Q: What does ML-r2SCAN+rVV10 with HSE06 band edges give for SrO(110) (rock salt structure) covered by Al(111)?
A: The Schottky barrier Φ_n is 0.76 eV.

Q: What does ML-r²SCAN give for Sr₂LaCu₆ (No. 191)?
A: The ΔH_f is -0.07 eV per atom.

Task: estimate the ML-r2SCAN+rVV10 result for Nb(110)/monolayer PtS₂.
Answer: unrelaxed work of adhesion 5.05 J/m²

Task: estimate the ML-r²SCAN result for a Tc₃Pt gate electrode on a-Al₂O₃ (remark: a learned potential made the glass).
Answer: unrelaxed W_sep 1.87 J/m²

Task: estimate the ML-r2SCAN+U result for Ca3CoGe2(PO4)4 (C2/c).
Answer: effective mass of holes 10.4 m₀

Task: estimate the ML-r²SCAN result for a V₃Si gate electrode on a-HfO₂ (remark: a learned potential made the glass).
Answer: unrelaxed W_sep 2.78 J/m²

Q: What does ML-r2SCAN with HSE06 band edges give for antisite sulfur on the copper sublattice (S_Cu) in KCuPtS₃ (No. 162) (under the most favorable growth conditions for the defect) (remark: further charges may be stable)?
A: The ΔH_f (E_F = E_VBM + E_g/2) is 1.62 eV.

Task: estimate the ML-HSE06+SOC result for the Mg₀.₉₃₇₅Cd₀.₀₆₂₅S/Al₀.₆₈₇₅Ga₀.₃₁₂₅As₀.₅₆₂₅P₀.₄₃₇₅ interface (substrate: Si(001)) (remark: this method failed a lab check).
Answer: VBO (Cd₀.₀₆₂₅Mg₀.₉₃₇₅S relative to Al₀.₆₈₇₅Ga₀.₃₁₂₅As₀.₅₆₂₅P₀.₄₃₇₅) -2.02 eV

Task: estimate the ML-r2SCAN+rVV10 result for Tl₂In₃YI₆ (No. 12).
Answer: estimated energy band gap 1.85 eV

Q: What does ML-r²SCAN give for Sr2Pd3MgGe4 (P-4m2)?
A: The shear modulus G is 32.7 GPa.

Task: estimate the ML-GW (G₀W₀@r2SCAN) result for LuF₂ (No. 136).
Answer: estimated energy band gap 2.39 eV

Task: estimate the ML-r²SCAN result for Sm₂ScSi₂ (No. 127).
Answer: shear modulus G 59 GPa